Machine-learning estimates, not calculations

compound, symmetry, system, theory, remark, result
diamond cubic Si, -, 1NN complex of one Co atom in an interstitial position with a single Na interstitial, ML-HSE06, -, binding energy (positive if they attract) (between neutral defects) 0.23 eV
4H-SiC, -, substitutional Cl on the C site and one Al atom in place of a host Si atom side by side, estimated HSE06, -, binding energy of the pair in charge state 0 1.33 eV
SnO, P4/nmm, "interstitial Br atoms with charge +3, tetragonal", ML-estimated r2SCAN, -, rate-limiting migration barrier 1.08 eV
orthorhombic Si2N2O, -, La substituting for Si next to substitutional Mg on the Si sublattice, ML-HSE06, shallow levels aren't counted, ε(-2/-3) − E_V 3.46 eV